Estimated by a model fitted to DFT

## Im-3m Cs(110) on Im-3m Fe(110)
estimated r²SCAN+rVV10 results
work of separation per unit area: 0.94 J/m2

## Sn(110) (I41/amd) deposited on YSi2(11-20) (P6/mmm)
estimated r²SCAN+rVV10 results
work of separation per unit area: 1.13 J/m2

## AgAlTe2(110) (I-42d) deposited on IrF3(10-14) (R-3c)
estimated r²SCAN+rVV10 results
work of separation per unit area: 2.08 J/m2

## Re(0001)/RhSi(001) interface
estimated r²SCAN+rVV10 results
remark: this method has passed no lab check, and failed one on pairs that react
interface separation energy: 4.02 J/m2

## Pnma Pt2Ge3(100) on P63mc InN(11-20)
estimated r²SCAN+rVV10 results
remark: this method failed a lab check: work of separation
work of separation per unit area: 2.07 J/m2

## Hf3Al3C5(0001) (P63/mmc) deposited on LiZn(111) (Fd-3m)
estimated r²SCAN+rVV10 results
work of separation per unit area: 1.89 J/m2

## NbAs(001) (I41md) deposited on TiNiSn(110) (F-43m)
estimated r²SCAN+rVV10 results
remark: this method failed a lab check: work of separation
work of separation per unit area: 3.64 J/m2

## R-3m Sb(01-15) on Fm-3m DyH2(111)
estimated r²SCAN+rVV10 results
work of separation per unit area: 1.05 J/m2

## Fm-3m NdTe(100) on P6/mmm NbB2(0001)
estimated r²SCAN+rVV10 results
work of separation per unit area: 2.3 J/m2

## I41/amd YVO4(100) on Pm-3m Ca3SnO(110)
estimated r²SCAN+rVV10 results
work of separation per unit area: 1 J/m2

## P63/mmc Ti2GaN(0001) on Pm-3m Cu3Au(100)
estimated r²SCAN+rVV10 results
work of separation per unit area: 4.59 J/m2

## Pd7Se4(010) (P21212) deposited on Nb5Si3(100) (I4/mcm)
estimated r²SCAN+rVV10 results
work of separation per unit area: 3.75 J/m2

## AgInTe2(110) (I-42d) deposited on ZnS(110) (F-43m)
estimated r²SCAN+rVV10 results
work of separation per unit area: 0.29 J/m2

## Bi2Te2Se(0001) (R-3m) deposited on BaAgP(0001) (P63/mmc)
estimated r²SCAN+rVV10 results
work of separation per unit area: 0.7 J/m2

## P6/mmm ThIr5(10-10) on I4/mmm TiH2(101)
estimated r²SCAN+rVV10 results
work of separation per unit area: 3.31 J/m2

## Pm-3m BaSnO3(110) on R-3m KNdS2(10-14)
estimated r²SCAN+rVV10 results
work of separation per unit area: 1 J/m2

## Ni(111)/Zr-terminated ZrB2(0001) interface
estimated r²SCAN+rVV10 results
remark: this method has passed no lab check, and failed one on pairs that react
interface separation energy: 5.05 J/m2

## Pm-3m RuAl(110) on Pnma Co2Si(001)
estimated r²SCAN+rVV10 results
work of separation per unit area: 3.94 J/m2

## Nb3Si(110) (P42/n) deposited on YbHg(110) (Pm-3m)
estimated r²SCAN+rVV10 results
work of separation per unit area: 2.6 J/m2

## VRh3(100) (Pm-3m) deposited on LiF(100) (Fm-3m)
estimated r²SCAN+rVV10 results
remark: this method failed a lab check: work of separation
work of separation per unit area: 0.5 J/m2

## VIr3(110) (Pm-3m) deposited on PrHg(111) (Pm-3m)
estimated r²SCAN+rVV10 results
work of separation per unit area: 3.76 J/m2

## BP(110) (F-43m) deposited on Ag3PS4(100) (Pmn21)
estimated r²SCAN+rVV10 results
work of separation per unit area: 0.66 J/m2

## DyH2(110) (Fm-3m) deposited on Ga2O3(01-12) (R-3c)
estimated r²SCAN+rVV10 results
remark: this method failed a lab check: work of separation
work of separation per unit area: 2.05 J/m2

## Pm-3m LuMg(111) on P63/mmc Li3As(10-10)
estimated r²SCAN+rVV10 results
remark: this method failed a lab check: work of separation
work of separation per unit area: 1.38 J/m2